{"formula": "Cd3GaBN4", "sg": "R-3", "case": "(10-14) surface", "xc": "ML-r2SCAN", "valence band maximum below the vacuum level [eV]": 4.4}